Surrogate-model predictions

When Tm(0001) on MnIr(112) is calculated with ML-estimated r²SCAN+rVV10, the work of interfacial separation is 3.92 J/m². We ran ML-estimated r²SCAN+rVV10 on Pt(111) on AlB2-type YSi$_2$(11$\bar{2}$0) and found that its work of interfacial separation is 3.77 J/m². We ran ML-estimated r²SCAN+rVV10 on Ru$_2$B$_3$(10$\bar{1}$0) on TaS$_2$(0001) and found that its work of interfacial separation is 1.93 J/m². We ran ML-estimated r²SCAN+rVV10 on Pm-3m TiRu(100) on Im-3m W(111) and found that its work of interfacial separation is 5.15 J/m². We ran ML-estimated r²SCAN+rVV10 on P6/mmm TiB2(10-11) on P-3m1 MgCl2(0001) (remark: this method failed a lab check: work of separation) and found that its work of interfacial separation is 0.36 J/m². We ran ML-estimated r²SCAN+rVV10 on TaB(010) on Bi$_4$Se$_3$(0001) and found that its work of interfacial separation is 2.69 J/m². We ran ML-estimated r²SCAN+rVV10 on P63/mmc Be(10-11) on Im-3m Cr(110) and found that its work of interfacial separation is 4.08 J/m². We ran ML-estimated r²SCAN+rVV10 on fcc Co(110) on ScTe(10$\bar{1}$1) and found that its work of interfacial separation is 2.77 J/m².